According to ML-r2SCAN+U shifted to the HSE06 gap, ScGeAsS6 (P42nm) has a n⊥c (λ = 589 nm) of 3.13.

At the ML-r2SCAN+U shifted to the HSE06 gap level, LiInFeF6 (P42nm, no. 102) shows a n⊥c (λ = 589 nm) of 1.51.